Estimates from a network trained on simulations for real and hypothetical materials:

Fm-3m LaP(100)/Fm-3m HfO2(110) interface by ML-r2SCAN+rVV10 with HSE06 band edges -> barrier height for holes going from the film to the substrate 3.30 eV
Fmmm Rb2P3(011)/Fd-3m C(100) interface by ML-r2SCAN+rVV10 with HSE06 band edges -> barrier height for holes going from the film to the substrate 1.12 eV
F-43m BeS(100)/Pm-3m SrZrO3(100) interface, coincidence cell 3 by ML-r2SCAN+rVV10 with HSE06 band edges -> barrier height for holes going from the film to the substrate 1.05 eV
P21 HfZrO4(001) [ferroelectric hafnia (100)]/Fm-3m Li2O(111) interface by ML-r2SCAN+rVV10 with HSE06 band edges -> barrier height for holes going from the film to the substrate -1.40 eV